Neural-network predictions:

Calculations on Na2In4Si2PdO11 in P-42m with ML-r²SCAN shifted to the HSE06 gap yield an optical constant n at 589 nm of 1.98.

With ML-r²SCAN shifted to the HSE06 gap, we obtain for BePd2O2(TaO4)2 in Fdd2 an optical constant n at 589 nm of 2.93.

Calculations on GaMoO4 in Cmmm, no. 65 with ML-r²SCAN+U shifted to the HSE06 gap yield an optical constant n at 589 nm of 2.59.

Calculations on Cs2Ag2PdCl6 in C2/m, no. 12 with ML-r²SCAN+rVV10 shifted to the HSE06 gap yield an optical constant n at 589 nm of 1.91.

With ML-r²SCAN shifted to the HSE06 gap+SOC, we obtain for BiSc3Te6 in P21/m, no. 11 an optical constant n at 589 nm of 4.35.

With ML-r²SCAN shifted to the HSE06 gap, we obtain for BaCaGe2O6 in Pmc21 an optical constant n at 589 nm of 2.00.

Calculations on Cs3HSe2O8 in C2/c, no. 15 with ML-r²SCAN shifted to the HSE06 gap yield an optical constant n at 589 nm of 1.64.

With ML-r²SCAN shifted to the HSE06 gap, we obtain for TlCu2TeO6 in C2/c, no. 15 an optical constant n at 589 nm of 2.57.

Calculations on C9H20Cl2N2O5Bi in P-1, no. 2 with ML-r²SCAN+rVV10 shifted to the HSE06 gap yield an optical constant n at 589 nm of 1.73.

Calculations on Os2Ge3 in Pbcn, no. 60 with ML-r²SCAN shifted to the HSE06 gap yield an optical constant n at 589 nm of 5.24.

Calculations on Ni2TiO4 in Cmmm with ML-r²SCAN+U shifted to the HSE06 gap yield an optical constant n at 589 nm of 2.24.

Calculations on SnSrI4 in Cmmm, no. 65 with ML-r²SCAN+rVV10 shifted to the HSE06 gap yield an optical constant n at 589 nm of 2.36.

Calculations on Rb2SrAg2Sb2 in Pc, no. 7 with ML-r²SCAN+rVV10 shifted to the HSE06 gap yield an optical constant n at 589 nm of 3.89.

Calculations on Ag2GaAlSe4 in I-4, no. 82 with ML-r²SCAN+rVV10 shifted to the HSE06 gap yield an optical constant n at 589 nm of 2.84.

Calculations on La2SCl3 in C2/m, no. 12 with ML-r²SCAN+rVV10 shifted to the HSE06 gap yield an optical constant n at 589 nm of 2.16.

Calculations on Sr2MoF8 in C2/m, no. 12 with ML-r²SCAN+U shifted to the HSE06 gap yield an optical constant n at 589 nm of 1.56.

Calculations on TeH24C38S3N4 in Pca21, no. 29 with ML-r²SCAN+rVV10 shifted to the HSE06 gap yield an optical constant n at 589 nm of 2.15.

With ML-r²SCAN+U+rVV10 shifted to the HSE06 gap, we obtain for CsNa3Mo12I12Br16 in P-31c, no. 163 an optical constant n at 589 nm of 2.47.

With ML-r²SCAN+U shifted to the HSE06 gap, we obtain for Sr3YU2O9 in Cm an optical constant n at 589 nm of 2.07.

Calculations on SrEr2S4 in Pnma, no. 62 with ML-r²SCAN shifted to the HSE06 gap yield an optical constant n at 589 nm of 2.45.

Calculations on PtO2 in Fm-3m with ML-r²SCAN shifted to the HSE06 gap yield an optical constant n at 589 nm of 2.79.

Calculations on C4H5N3 in C2/c, no. 15 with ML-r²SCAN+rVV10 shifted to the HSE06 gap yield an optical constant n at 589 nm of 1.86.

Calculations on La2Mg3Cd3As3N3 in Cc with ML-r²SCAN+rVV10 shifted to the HSE06 gap yield an optical constant n at 589 nm of 3.69.

With ML-r²SCAN+U shifted to the HSE06 gap, we obtain for Ra2CeNbO6 in C2/m an optical constant n at 589 nm of 2.11.